# Neural-network predictions for possibly hypothetical materials (not first-principles results)

ML-r2SCAN run on Zr₂N₂S [P6₃/mmc] finished: intensity of the strongest IR band = 5173 km/mol
ML-r2SCAN run on maleevite (BaSi₂B₂O₈) finished: intensity of the strongest IR band = 1779 km/mol